Properties predicted by machine learning for possibly hypothetical materials (not simulated directly):

We ran ML-r²SCAN+rVV10 with HSE06 band edges on the NaCl(110) (Fm$\bar{3}$m)/SrHfO$_{3}$(010) (Pnma) heterojunction and found that its valence band offset E$_{v}$(film) − E$_{v}$(substrate) is -0.5 eV.